Estimated by a model fitted to DFT

Task: estimate the estimated r²SCAN+rVV10 result for SrZnO2(100) (Pnma)/K3As(0001) (P63/mmc).
Answer: separation work 1.07 J m⁻²

Q: What does estimated r²SCAN+rVV10 give for Ni2Si(001) (Pnma)/Pt2B(0001) (P63/mmc)?
A: The separation work is 4 J m⁻².

Task: estimate the estimated r²SCAN+rVV10 result for Cu3Al(100) (Pmmn)/AlB2(0001) (P6/mmm).
Answer: separation work 2.81 J m⁻²

Task: estimate the estimated r²SCAN+rVV10 result for the RuAl(110)–corundum-type Ga2O3(11−20) interface (remark: this method failed a lab check: a work of adhesion's change between two substrates).
Answer: ideal work of separation (W_sep) 2.46 J m⁻²

Task: estimate the estimated r²SCAN+rVV10 result for Na(100) (Im-3m)/ScGe2(001) (Cmcm).
Answer: separation work 1.02 J m⁻²

Task: estimate the estimated r²SCAN+rVV10 result for IrO2(101) (P42/mnm)/NbRu(101) (P4/mmm).
Answer: separation work 4.7 J m⁻²

Q: What does estimated r²SCAN+rVV10 give for Cu(110) (Fm-3m)/TiO(201) (C2/m)?
A: The separation work is 2.39 J m⁻².

Task: estimate the estimated r²SCAN+rVV10 result for FePt(001) (P4/mmm)/In6S7(101) (P21/m) (remark: this method failed a lab check: work of separation).
Answer: separation work 2.77 J m⁻²

Q: What does estimated r²SCAN+rVV10 give for Pm-3m YPd3(100) on P63/mmc Hf3Al3C5(0001)?
A: The separation work is 4.16 J m⁻².

Q: What does estimated r²SCAN+rVV10 give for Lu(0001) (P63/mmc)/ZrRh3(111) (Pm-3m)?
A: The separation work is 4.23 J m⁻².

Q: What does estimated r²SCAN+rVV10 give for the Sr(001)–diamond-type C(110) interface (remark: this method failed its lab check)?
A: The ideal work of separation (W_sep) is 2.23 J m⁻².

Q: What does estimated r²SCAN+rVV10 give for Pt3Ge(101) (I4/mcm)/BaO(100) (Fm-3m) (remark: this method failed a lab check: work of separation)?
A: The separation work is 1.19 J m⁻².

Task: estimate the estimated r²SCAN+rVV10 result for ZrTe3(001) (P21/m)/NiFe2O4(100) (Imma) [spinel (110)] (remark: this method failed a lab check: work of separation).
Answer: separation work 0.53 J m⁻²

Task: estimate the estimated r²SCAN+rVV10 result for Fm-3m Ni(111) on Pm-3n Mo3Si(100).
Answer: separation work 4.5 J m⁻²

Q: What does estimated r²SCAN+rVV10 give for P-3m1 CaMg2Bi2(0001) on Immm LiC(011)?
A: The separation work is 0.8 J m⁻².

Task: estimate the estimated r²SCAN+rVV10 result for the TiN(001)–VC(001) interface (remark: this method has passed no lab check, and failed one on pairs that react).
Answer: ideal work of separation (W_sep) 1.51 J m⁻²

Q: What does estimated r²SCAN+rVV10 give for Sc5Ge3(10-10) (P63/mcm)/Si3N4(10-10) (P63/m) (remark: this method failed a lab check: work of separation)?
A: The separation work is 3.82 J m⁻².

Task: estimate the estimated r²SCAN+rVV10 result for HoMg(110) (Pm-3m)/NdCd(110) (Pm-3m).
Answer: separation work 2.18 J m⁻²

Task: estimate the estimated r²SCAN+rVV10 result for TaN(10-11) (P-6m2)/NaTmS2(10-14) (R-3m) (remark: this method failed a lab check: work of separation).
Answer: separation work 2.26 J m⁻²

Q: What does estimated r²SCAN+rVV10 give for Ta2B(001) (I4/mcm)/ScPt(110) (Pm-3m)?
A: The separation work is 3.58 J m⁻².

Q: What does estimated r²SCAN+rVV10 give for HfGe2(021) (Cmcm)/TaB(111) (Cmcm)?
A: The separation work is 2.86 J m⁻².

Task: estimate the estimated r²SCAN+rVV10 result for Na(111) (Im-3m)/Ti3InN(111) (Pm-3m).
Answer: separation work 1.16 J m⁻²

Q: What does estimated r²SCAN+rVV10 give for HfMo2(111) (Fd-3m)/AuSn4(010) (Ccce)?
A: The separation work is 3.53 J m⁻².

Task: estimate the estimated r²SCAN+rVV10 result for VNi3(101) (I4/mmm)/V2C(010) (Pbcn).
Answer: separation work 5.74 J m⁻²